{"formula": "monolayer HfS2 on ZrTe2", "xc": "ML-r2SCAN+rVV10", "work of adhesion W_adh for rigid separation [J/m2]": 0.23}
{"formula": "RuO₂ (110)/MoS₂ monolayer contact", "xc": "ML-r2SCAN+rVV10", "work of adhesion W_adh for rigid separation [J/m2]": 0.41}
{"formula": "Bi (011̄2)/Sb₂Te₃ monolayer contact", "xc": "ML-r2SCAN+rVV10", "work of adhesion W_adh for rigid separation [J/m2]": 0.36}
{"formula": "Re (101̄0)/MoS₂ monolayer contact", "xc": "ML-r2SCAN+rVV10", "work of adhesion W_adh for rigid separation [J/m2]": 1.85}
{"formula": "graphite/SnSe₂ monolayer contact", "xc": "ML-r2SCAN+rVV10", "work of adhesion W_adh for rigid separation [J/m2]": 0.29}
{"formula": "monolayer WSi2N4 on NbC(100)", "xc": "ML-r2SCAN+rVV10", "work of adhesion W_adh for rigid separation [J/m2]": 0.43}
{"formula": "monolayer WSe2 on Pt(111)", "xc": "ML-r2SCAN+rVV10", "work of adhesion W_adh for rigid separation [J/m2]": 0.94}
{"formula": "IrO₂ (110)/WSi₂N₄ monolayer contact", "xc": "ML-r2SCAN+rVV10", "work of adhesion W_adh for rigid separation [J/m2]": 0.55}
{"formula": "WSi₂ (110)/α-In₂Se₃ monolayer (octahedral In down) contact", "xc": "ML-r2SCAN+rVV10", "work of adhesion W_adh for rigid separation [J/m2]": 1.44}
{"formula": "W (111)/WSe₂ monolayer contact", "xc": "ML-r2SCAN+rVV10", "work of adhesion W_adh for rigid separation [J/m2]": 1.34}
{"formula": "ZrSiSe/GaTe monolayer contact", "xc": "ML-r2SCAN+rVV10", "work of adhesion W_adh for rigid separation [J/m2]": 0.28}
{"formula": "Cu₃Au (111)/MoSSe monolayer (S side down) contact", "xc": "ML-r2SCAN+rVV10", "work of adhesion W_adh for rigid separation [J/m2]": 0.85}
{"formula": "PtTe₂/α-In₂Se₃ monolayer (tetrahedral In down) contact", "xc": "ML-r2SCAN+rVV10", "work of adhesion W_adh for rigid separation [J/m2]": 0.29}
{"formula": "CuZn (110)/BiOCl monolayer contact", "xc": "ML-r2SCAN+rVV10", "work of adhesion W_adh for rigid separation [J/m2]": 0.29}
{"formula": "Fe (100)/MoSSe monolayer (S side down) contact", "xc": "ML-r2SCAN+rVV10", "work of adhesion W_adh for rigid separation [J/m2]": 1.83}
{"formula": "VTe₂/WS₂ monolayer contact", "xc": "ML-r2SCAN+rVV10", "work of adhesion W_adh for rigid separation [J/m2]": 0.29}
{"formula": "Ti₂CCl₂/WSSe monolayer (Se side down) contact", "xc": "ML-r2SCAN+rVV10", "work of adhesion W_adh for rigid separation [J/m2]": 0.29}
{"formula": "monolayer PtS2 on Sc(0001)", "xc": "ML-r2SCAN+rVV10", "work of adhesion W_adh for rigid separation [J/m2]": 5.45}
{"formula": "Tl (0001)/WS₂ monolayer contact", "xc": "ML-r2SCAN+rVV10", "work of adhesion W_adh for rigid separation [J/m2]": 0.44}
{"formula": "CoSi₂ (111)/SnO monolayer contact", "xc": "ML-r2SCAN+rVV10", "work of adhesion W_adh for rigid separation [J/m2]": 1.21}
{"formula": "Cr (110)/PtSe₂ monolayer contact", "xc": "ML-r2SCAN+rVV10", "work of adhesion W_adh for rigid separation [J/m2]": 2.25}
{"formula": "CoSi₂ (110)/SnS₂ monolayer contact", "xc": "ML-r2SCAN+rVV10", "work of adhesion W_adh for rigid separation [J/m2]": 4.08}
{"formula": "Sn (101)/SnO monolayer contact", "xc": "ML-r2SCAN+rVV10", "work of adhesion W_adh for rigid separation [J/m2]": 0.34}
{"formula": "monolayer GaSe on TiN(100)", "xc": "ML-r2SCAN+rVV10", "work of adhesion W_adh for rigid separation [J/m2]": 0.59}
{"formula": "AuIn₂ (111)/phosphorene monolayer contact", "xc": "ML-r2SCAN+rVV10", "work of adhesion W_adh for rigid separation [J/m2]": 0.59}
{"formula": "monolayer GeSe on Ga(010)", "xc": "ML-r2SCAN+rVV10", "work of adhesion W_adh for rigid separation [J/m2]": 1.20}
{"formula": "WSi₂ (110)/MoS₂ monolayer contact", "xc": "ML-r2SCAN+rVV10", "work of adhesion W_adh for rigid separation [J/m2]": 0.95}
{"formula": "Cu (110)/MoSi₂N₄ monolayer contact", "xc": "ML-r2SCAN+rVV10", "work of adhesion W_adh for rigid separation [J/m2]": 0.52}
{"formula": "monolayer GaTe on CoSi2(111)", "xc": "ML-r2SCAN+rVV10", "work of adhesion W_adh for rigid separation [J/m2]": 0.33}
{"formula": "Td-WTe₂/Sb₂Te₃ monolayer contact", "xc": "ML-r2SCAN+rVV10", "work of adhesion W_adh for rigid separation [J/m2]": 0.26}
{"formula": "RuO₂ (110)/GeS monolayer contact", "xc": "ML-r2SCAN+rVV10", "work of adhesion W_adh for rigid separation [J/m2]": 2.06}
{"formula": "Sb (0001)/MoSSe monolayer (S side down) contact", "xc": "ML-r2SCAN+rVV10", "work of adhesion W_adh for rigid separation [J/m2]": 0.26}